Estimates from a network trained on simulations (not simulated directly).

* Ti3NiGa2Ge (space group Fd-3m): ML-r2SCAN predicted energy band gap 0.00 eV
* K3NbF7 (space group Cm): ML-r2SCAN predicted energy band gap 0.85 eV
* HfZr2N2H (space group P-3m1): ML-r²SCAN+rVV10 predicted energy band gap 0.00 eV
* Sc12In14Ge9 (space group P2): ML-r2SCAN predicted energy band gap 0.00 eV